- Ra2Cr28Ga7Sn (P1, No. 1), V_Ga^{0} center, Ga-rich conditions: ML-DFT-r2SCAN E_f 2.3 eV
- CoPSe (cobalt phosphoselenide) (Pmn2_1, No. 31), V_Se^{0} center, Se-rich conditions: ML-DFT-r2SCAN E_f 2.8 eV
- NiSiBO4 (I-4, No. 82), V_Si^{0} center, Si-rich conditions: ML-r²SCAN+U E_f 6.8 eV
- LuLiSe2 (P212121), neutral Se vacancy, Se-rich: ML-r²SCAN+rVV10 E_f 4.8 eV
- Ni2Ce3O8 (P1, No. 1), V_O^{0} center, O-rich conditions: ML-r²SCAN+U E_f 3.4 eV
- NbFeGe (Ima2, No. 46), V_Ge^{0} center, Ge-rich conditions: ML-DFT-r2SCAN E_f 2.3 eV
- YTaS4 (I4_1md, No. 109), V_S^{0} center, S-rich conditions: ML-DFT-r2SCAN E_f 2.3 eV
- Mn2Ir3Au2 (I4/mmm, No. 139), V_Mn^{0} center, Mn-rich conditions: ML-DFT-PBEsol E_f 2.2 eV